ML-DFT (r2SCAN) gives Ag3Ba3Pd12Y2 (P4/mmm, #123) an ε_2^inter(0.5 eV) of 26.
ML-DFT (r2SCAN) gives Ag4La3Sc7 (C2/m, #12) an ε_2^inter(0.5 eV) of 75.
ML-DFT (r2SCAN) gives AgPdRh (P4/nmm, #129) an ε_2^inter(0.5 eV) of 126.
ML-DFT (r2SCAN) gives SrCa8Ir2 (C2/m) an ε_2^inter(0.5 eV) of 65.